CsNa₂O(OH) in I4mm
functional: ML-r2SCAN meta-GGA
mean atomic volume: 16.1 Å³/atom

PSc3O9 in Cc
functional: ML-r2SCAN shifted to the HSE06 gap
energy at which direct absorption first reaches 1 per micrometre: 5.49 eV